a (010)-oriented MgSr2N2 surface (Ibam, no. 72) was studied in ML-r2SCAN, where its estimated energy gap at the surface equals 0.82 eV.